# ML estimates for known or invented materials (not first-principles results)

When Al(100) deposited on KYS2(10-14), lattice match 2 is calculated with ML-r2SCAN+rVV10 with HSE06 band edges (remark: this method failed a lab check), the barrier height Φ_Bn is 0.90 eV.
We ran ML-r2SCAN+rVV10 with HSE06 band edges on Pt(110) deposited on MgMoN2(0001) (remark: this method failed a lab check) and found that its barrier height Φ_Bn is 1.65 eV.
When Rh(110) deposited on MgSnAs2(110) (I-42d) is calculated with ML-r2SCAN+rVV10 with HSE06 band edges (remark: this method failed a lab check), the barrier height Φ_Bn is 0.41 eV.
When LaZn5(0001) deposited on MgSiN2(010) is calculated with ML-r2SCAN+rVV10 with HSE06 band edges (remark: this method failed a lab check), the barrier height Φ_Bn is 2.88 eV.